crystal	symmetry	case	functional	remark	result
β-Co (111) contact to rhombohedral Fe$_2$O$_3$ (0001)	-	-	ML-r2SCAN+rVV10 with HSE06 band edges	this method failed a lab check	electron injection barrier 1.28 eV
Zr$_4$In$_5$(110) slab	I4/mmm	-	ML-DFT (r2SCAN)	-	E$_{vac}$ − E$_F$ 4.16 eV
Ag$_2$Cr$_3$TaS$_8$	Pm	-	ML-DFT (r2SCAN)	-	ω$_p$ 0.76 eV
Mg$_3$TeS$_4$O$_{17}$	P$\bar{3}$1c	-	ML-hybrid DFT (HSE06)	-	optical dielectric constant 2.76
BaGe6 on AlN(000-1)	-	-	ML-r2SCAN with HSE06 band edges	this method failed a lab check	electron injection barrier 2.97 eV
La3TlMn8O20	Pm	-	ML-r2SCAN+U	-	hole mass 9.0 m₀
Na$_6$MnO$_4$(11$\bar{2}$0) slab	P6$_3$mc	from the bulk band edges	ML-r2SCAN+U	-	ionization potential (IP) 1.91 eV
TiAu$_2$Zn$_3$	C2/m	-	ML-DFT (r2SCAN)	-	predicted band gap E$_g$ 0.00 eV
La$_4$TeAs$_2$Ge	P2/m	-	ML-r2SCAN+rVV10	-	B$_0$ 65 GPa
CaV$_4$Se$_8$	F$\bar{4}$3m	-	ML-r2SCANh	without LO-TO splitting	ω$_{max}$(Γ) 319 cm-1
Ta (110)/1L-PtS$_2$ contact	-	-	ML-r2SCAN+rVV10	-	unrelaxed work of separation W$_{sep}$ 5.37 J/m^2
Li2BiAl3Ge6N12	Pc	-	ML-DFT (r2SCAN)	-	ΔH$_f$ -0.57 eV per atom
Tl$_3$Ta gate on SiO$_2$	-	-	ML-DFT (r2SCAN)	a learned potential made the glass	unrelaxed work of separation 0.11 J/m^2
amorphous (P$_{0.68}$Nb$_{0.32}$)$_2$O$_5$	-	-	ML-r2SCAN+rVV10	a learned potential made the glass	dens. 3.23 g/cm^3
CaCoGe	P4/nmm	-	ML-DFT (r2SCAN)	-	orientation-averaged linear expansion coefficient α(300 K) 14.2 ×10⁻⁶ K⁻¹
NbRh3 on Ge(001)	-	-	ML-r2SCAN with HSE06 band edges	this method failed a lab check	electron injection barrier 0.58 eV